Learned estimates of DFT results for materials that may not exist (not simulated directly):

Calculations on BaLa4Si3O13 (space group P21/m) with ML-r²SCAN shifted to the HSE06 gap yield a threshold energy for direct absorption of 1 per micrometer of 6.7 eV.

With ML-r²SCAN, we obtain for Tm2Nb (space group P63/mmc) a compressional wave velocity of 3.5 km s⁻¹.

With ML-r²SCAN, we obtain for Ca8ZnGa2 (space group Pbcn) an ε2^inter(0.75 eV) of 37.

With ML-r²SCAN+rVV10 shifted to the HSE06 gap, we obtain for RbInNiBr6 (space group P312) a n (E ∥ c, λ = 589 nm) of 1.8.